Estimated by a model fitted to DFT

ML-HSE06 run on SiC, K(Si) diffusing via V(Si) with charge +1, 3C finished: migration enthalpy = 5.64 eV
ML-estimated HSE06 run on zinc-blende ZnS, Be in interstitial configuration [0] finished: migration barrier = 0.92 eV